Estimates, from a fitted model

For each compound: ML-estimated melting temperature [K]; ML-estimated volume per atom [Å³]
BBr2.7Cl0.3 | 238, 30.5
HoRb3I6 | 934, 47.5
FCl | 176, 20.0
TiRb2I6 | 762, 40.8
TaCl2 | 1060, 22.1
PdCl3 | 478, 23.2
Ga2Ir3Te2 | 1403, 19.33
Rb1.9Cs0.1TeBr6 | 971, 35.0